| crystal | symmetry | method | reflectivity at 450 nm [%] |
|---|---|---|---|
| OsNb2Si6 | #21 | ML-r2SCAN meta-GGA | 51.9 |
| TiTa8Hf2Ge4B6 | #65 | ML-r2SCAN meta-GGA | 46.3 |
| Y2P4Ir6Rh3W3 | #10 | ML-r2SCAN meta-GGA | 52.9 |
| BaCaNi10P8 | I4/m | ML-r2SCAN meta-GGA | 42.0 |
| CuV3Si3 | #12 | ML-r2SCAN meta-GGA | 45.8 |
| AsRuFeGa | #216 | ML-r2SCAN meta-GGA | 48.4 |
| SbTi2Ir3 | #123 | ML-r2SCAN meta-GGA | 56.3 |
| CaIn4Pb5 | P4mm | ML-r2SCAN meta-GGA | 77.6 |
| TaAu5Zn | #123 | ML-r2SCAN meta-GGA | 51.2 |
| Zr3InAg4Ge6Rh9 | #123 | ML-r2SCAN meta-GGA | 49.2 |
| AuNi4S8 | F-43m | ML-r2SCAN meta-GGA | 44.5 |
| Ge2ZnC | #166 | ML-r2SCAN meta-GGA | 49.5 |
| Ca2Sm4Ni9Ge12Ir3 | #2 | ML-r2SCAN meta-GGA | 44.5 |
| MnY2AsN | #123 | ML-r2SCAN meta-GGA | 37.6 |
| Zn4AlMg4YCa2Ge5 | #5 | ML-r2SCAN meta-GGA | 57.4 |
| Pt2Au7La2 | #12 | ML-r2SCAN meta-GGA | 47.4 |
| Ga3RhTa2 | #194 | ML-r2SCAN meta-GGA | 48.1 |
| Ni6Mn6MgH6 | #113 | ML-r2SCAN meta-GGA | 47.7 |
| Pt3Ga8Sc9SrBa3 | #8 | ML-r2SCAN meta-GGA | 47.3 |
| Cu9ZnCa2Si3As3 | #115 | ML-r2SCAN meta-GGA | 45.3 |
| GaPt2Y2 | #65 | ML-r2SCAN meta-GGA | 44.4 |
| AlIn2Ag2 | #59 | ML-r2SCAN meta-GGA | 76.4 |
| ScMgIr2Si2 | P-3m1 | ML-r2SCAN meta-GGA | 44.4 |
| CrMoZr | #74 | ML-r2SCAN meta-GGA | 58.8 |
| Cu3FeZn2Ti9Mg | #63 | ML-r2SCAN meta-GGA | 53.5 |
| SnCoSe3 | #11 | ML-r2SCAN+rVV10 | 44.2 |
| In4ScSr | #44 | ML-r2SCAN meta-GGA | 58.7 |
| Al4Pd2Y2As | #139 | ML-r2SCAN meta-GGA | 45.7 |
| Zn2NbMg | #123 | ML-r2SCAN meta-GGA | 50.1 |
| Y2Ge4Ir3Pt6Rh4 | #164 | ML-r2SCAN meta-GGA | 53.0 |
| GaZn3Cu2 | #69 | ML-r2SCAN meta-GGA | 72.0 |
| VNi2H4 | Immm | ML-r2SCAN meta-GGA | 45.3 |